Machine-learning estimates, not calculations

crystal & functional & remark & work of separation [J/m²] \\
\hline
hexagonal Tb(10-11)/orthorhombic ZnGeN2(100) interface & estimated r²SCAN+rVV10 & this method failed a lab check: work of separation & 3.21 \\
orthorhombic Sr3GeO(010)/orthorhombic BiVO4(010) interface & estimated r²SCAN+rVV10 & - & 1.35 \\